Predictions of a model fitted to DFT for known or invented materials (not calculations):

1. CoAl(110) on SrO(110): ML-r²SCAN+rVV10 (remark: this method failed a lab check) work of separation 1.49 J/m²
2. Pd(111) on Sn-terminated Ti2SnC(0001): ML-r²SCAN+rVV10 (remark: this method failed a lab check) work of separation 3.42 J/m²
3. Re(0001) on diamond-structured C(110): ML-r²SCAN+rVV10 (remark: this method failed a lab check) work of separation 5.39 J/m²
4. Au(111) on Ti2N(101) (anti-rutile structure): ML-r²SCAN+rVV10 (remark: this method failed a lab check) work of separation 3.07 J/m²
5. Sr(111) on TiSi(110) (FeB structure): ML-r²SCAN+rVV10 (remark: this method failed a lab check) work of separation 1.58 J/m²
6. Ni(111) on C-terminated MoC(0001): ML-r²SCAN+rVV10 (remark: this method failed a lab check) work of separation 5.95 J/m²
7. Bi(0001) on BaO-terminated BaZrO3(001): ML-r²SCAN+rVV10 (remark: this method failed a lab check) work of separation 0.32 J/m²
8. Co(0001) on NbB(010): ML-r²SCAN+rVV10 (remark: this method failed a lab check) work of separation 4.45 J/m²
9. Os(0001) on LiF(001) (rock salt structure): ML-r²SCAN+rVV10 (remark: this method failed a lab check) work of separation 0.39 J/m²
10. CoAl(110) on SrVO3(110) (cubic perovskite structure): ML-r²SCAN+rVV10 (remark: this method failed a lab check) work of separation 1.50 J/m²
11. Sn(100) on CaTiO3(100): ML-r²SCAN+rVV10 (remark: this method failed a lab check) work of separation 0.63 J/m²
12. Y(0001) on Sc2O3(110): ML-r²SCAN+rVV10 (remark: this method failed a lab check) work of separation 1.73 J/m²
13. Cr(110) on β-gallia-structured Ga2O3(100): ML-r²SCAN+rVV10 (remark: this method failed a lab check) work of separation 1.44 J/m²
14. Pt3Sn(111) on MoSi2(110) (molybdenum disilicide structure): ML-r²SCAN+rVV10 (remark: this method failed a lab check) work of separation 3.48 J/m²
15. Ca(001) on LaAlO3(10−10) (rhombohedral perovskite structure): ML-r²SCAN+rVV10 (remark: this method failed a lab check) work of separation 1.17 J/m²
16. Pd(111) on TaN-terminated Ta2N(−12−11): ML-r²SCAN+rVV10 (remark: this method failed a lab check) work of separation 4.59 J/m²